Surrogate-model predictions

ML-estimated HSE06 predicts that Ag on Zr's site next to a vacancy of Zr in monoclinic ZrO2 in P21/c (remark: shallow levels aren't counted) has a (6-/7-) CTL above the VBM of 2.73 eV.
ML-estimated HSE06 predicts that As substituting for Al next to N substituting for O in corundum (Al2O3) has a pair binding energy for As_Al (q = +2) + N_O (q = -1) ⇌ (As_Al-N_O) (q = +1) (energy cost of separating the pair) of 2.51 eV.
ML-estimated HSE06 gives K substituting for B next to Ti substituting for B in cubic BAs in F-43m (remark: shallow levels aren't counted) a (0/-) CTL above the VBM of 0.92 eV.
estimated HSE06 gives Mg on Si's site next to Si on C's site in 4H-SiC in P63mc a pair binding energy for Mg_Si (q = +1) + Si_C (q = +1) ⇌ (Mg_Si-Si_C) (q = +2) (energy cost of separating the pair) of 2.65 eV.
ML-predicted HSE06 predicts that As substituting for Hf next to F substituting for O in ordered Hf0.5Zr0.5O2 in Pc (an ordered alloy) has a pair binding energy for As_Hf (q = +1) + F_O (q = +1) ⇌ (As_Hf-F_O) (q = +2) (energy cost of separating the pair) of 0.14 eV.
ML-estimated HSE06 gives Sb substituting for Al next to Zn substituting for Al in AlN a pair binding energy for EF at midgap (energy cost of separating the pair) of 1.12 eV.
ML-HSE06 predicts that C on O's site next to interstitial Fe in HfO2 in Pca21 has a pair binding energy for C_O (q = -2) + Fe_i (q = 0) ⇌ (C_O-Fe_i) (q = -2) (energy cost of separating the pair) of 0.63 eV.
ML-estimated HSE06 gives Ge diffusing interstitially in zinc-blende BN (doubly positive) a migration barrier of 2.81 eV.
ML-predicted HSE06 gives Cu at an interstitial site next to N at an interstitial site in ZnO (remark: shallow levels aren't counted) a (2+/+) CTL below the CBM of 1.96 eV.
estimated HSE06 predicts that Ca on Ga's site next to Sc on Ga's site in wurtzite GaN in P63mc (remark: shallow levels aren't counted) has a (+/0) CTL above the VBM of 0.07 eV.
ML-estimated HSE06 predicts that In substituting for Si next to La substituting for Zr in ZrSiO4 in I41/amd has a pair binding energy for In_Si (q = -1) + La_Zr (q = -1) ⇌ (In_Si-La_Zr) (q = -2) (energy cost of separating the pair) of -0.37 eV.
estimated HSE06 gives Cu at an interstitial site next to Ni at an interstitial site in diamond (C) a pair binding energy for Cu_i (q = 0) + Ni_i (q = 0) ⇌ (Cu_i-Ni_i) (q = 0) (energy cost of separating the pair) of 1.57 eV.